ordered Ge0.125Si0.875O2 (space group P3121) by ML-r2SCAN → mean linear CTE at 300 K 7 ×10⁻⁶ K⁻¹
FeMo2Te4 (space group Im-3m) by ML-r²SCAN+rVV10, quasi-harmonic to first order → average linear CTE at 300 K (r2SCAN) 11 ×10⁻⁶ K⁻¹
Lu2HfTiGe5 (space group C2/c) by ML-r²SCAN, quasi-harmonic to first order → average linear CTE at 300 K (r2SCAN) 12 ×10⁻⁶ K⁻¹
Y2TaIn5Pt11 (space group R-3m) by ML-r²SCAN, quasi-harmonic to first order → average linear CTE at 300 K (r2SCAN) 10 ×10⁻⁶ K⁻¹
scandium trialuminide (space group Pm-3m) by ML-r2SCAN → mean linear CTE at 300 K 12 ×10⁻⁶ K⁻¹
LiInSeS (space group I212121) by ML-r²SCAN+rVV10 → mean linear CTE at 300 K 9 ×10⁻⁶ K⁻¹
copper scandium oxide (space group P63/mmc) by ML-r²SCAN, quasi-harmonic to first order → average linear CTE at 300 K (r2SCAN) 4 ×10⁻⁶ K⁻¹
YHfC2 (space group Pnma) by ML-r²SCAN, quasi-harmonic to first order → average linear CTE at 300 K (r2SCAN) 6 ×10⁻⁶ K⁻¹
MgRaO3 (space group P4/mmm) by ML-r²SCAN, quasi-harmonic to first order → average linear CTE at 300 K (r2SCAN) 17 ×10⁻⁶ K⁻¹
HfIr3 (space group Pm-3m) by ML-r2SCAN → mean linear CTE at 300 K 7 ×10⁻⁶ K⁻¹
Sm2Ga3MoO8 (space group P1) by ML-r²SCAN, quasi-harmonic to first order → average linear CTE at 300 K (r2SCAN) 7 ×10⁻⁶ K⁻¹
iron dioxide (space group Cmce) by ML-r2SCAN → mean linear CTE at 300 K 8 ×10⁻⁶ K⁻¹
Ta3Ir4Fe (space group P4/mmm) by ML-r²SCAN, quasi-harmonic to first order → average linear CTE at 300 K (r2SCAN) 7 ×10⁻⁶ K⁻¹
Ni3Pd (space group P-1) by ML-r2SCAN → mean linear CTE at 300 K 13 ×10⁻⁶ K⁻¹
MnFeCuGe2 (space group F-43m) by ML-r2SCAN → mean linear CTE at 300 K 16 ×10⁻⁶ K⁻¹
LaNi2B2C (space group I4/mmm) by ML-r2SCAN → mean linear CTE at 300 K 8 ×10⁻⁶ K⁻¹
BaMg2Ge2O7 (space group Cmcm) by ML-r²SCAN, quasi-harmonic to first order → average linear CTE at 300 K (r2SCAN) 7 ×10⁻⁶ K⁻¹
PrSi2P6 (space group Cmc21) by ML-r2SCAN → mean linear CTE at 300 K 7 ×10⁻⁶ K⁻¹
LiZr4N5 (space group I4/m) by ML-r²SCAN, quasi-harmonic to first order → average linear CTE at 300 K (r2SCAN) 8 ×10⁻⁶ K⁻¹
LaMgPt2Al (space group I-4m2) by ML-r²SCAN, quasi-harmonic to first order → average linear CTE at 300 K (r2SCAN) 12 ×10⁻⁶ K⁻¹
Ti2Re2N5 (space group Pm-3) by ML-r²SCAN, quasi-harmonic to first order → average linear CTE at 300 K (r2SCAN) 6 ×10⁻⁶ K⁻¹
TiZnSe (space group Immm) by ML-r²SCAN+rVV10, quasi-harmonic to first order → average linear CTE at 300 K (r2SCAN) 15 ×10⁻⁶ K⁻¹
TaVN2 (space group P-1) by ML-r²SCAN, quasi-harmonic to first order → average linear CTE at 300 K (r2SCAN) 6 ×10⁻⁶ K⁻¹
magnesium zirconium trioxide (space group C2/c) by ML-r2SCAN → mean linear CTE at 300 K 7 ×10⁻⁶ K⁻¹